compound	functional	remark	hole barrier from the first layer into the second [eV]
CaxPb1−xHfO3 (x = 0.5)/PbZrO3 interface, coherently strained to (001)-oriented BaHf0.25Ti0.75O3	an ML model of a dielectric-dependent hybrid+SOC	this method failed a lab check	0.2
β-Al0.25In0.5Ga1.25O3/β-(AlxGa1−x)2O3 (x = 0.375) interface, coherently strained to (−201)-oriented β-Ga2O3	an ML model of a dielectric-dependent hybrid+SOC	this method failed a lab check	0.5
PbTixGe1−xO3 (x = 0.25)/KxAg1−xSbO3 (x = 0.5) interface, coherently strained to (001)-oriented SrTiO3	an ML model of a dielectric-dependent hybrid+SOC	this method failed a lab check	0.4
β-AlGaO3/β-(AlxGa1−x)2O3 (x = 0.375) interface, coherently strained to (001)-oriented β-Ga2O3	an ML model of a dielectric-dependent hybrid+SOC	this method failed a lab check	-0.1
β-Al1.5In0.25Ga0.25O3/β-Al0.75Ga1.25O3 on β-Al0.5Ga1.5O3(001)	an ML model of a dielectric-dependent hybrid+SOC	this method failed a lab check	-0.2
BiGaO3/BaSnO3 interface, coherently strained to (001)-oriented SrTiO3	an ML model of a dielectric-dependent hybrid+SOC	this method failed a lab check	1.5
KTaO3/LaAl0.5Ga0.5O3 on NdScO3(001)	an ML model of a dielectric-dependent hybrid+SOC	this method failed a lab check	-0.1
BaTiO3/NaTaO3 interface, coherently strained to (001)-oriented LaInO3	an ML model of a dielectric-dependent hybrid+SOC	this method failed a lab check	0.3
BaTiO3/YScO3 interface, coherently strained to (001)-oriented AgTaO3	an ML model of a dielectric-dependent hybrid+SOC	this method failed a lab check	0.3
SrZrxTi1−xO3 (x = 0.5)/SrHfO3 interface, coherently strained to (001)-oriented SrZrO3	an ML model of a dielectric-dependent hybrid+SOC	this method failed a lab check	0.4
SrZrO3/KNbO3 interface, coherently strained to (001)-oriented BaSnO3	an ML model of a dielectric-dependent hybrid+SOC	this method failed a lab check	-0.7
PbZrO3/BaxCa1−xSnO3 (x = 0.5) interface, coherently strained to (001)-oriented KNbO3	an ML model of a dielectric-dependent hybrid+SOC	this method failed a lab check	1.5